Rough figures, taken from calculations and perturbed at random

1. monoclinic HfO2, F on O's site next to S on O's site: approximate HSE06 (remark: a level of F_O–S_O may be missing) +1/-1 ionization level above the VBM 4.61 eV
2. wurtzite GaN, Fe on Ga's site next to O on N's site: approximate HSE06 binding energy (positive if they attract) (between neutral defects) 1.19 eV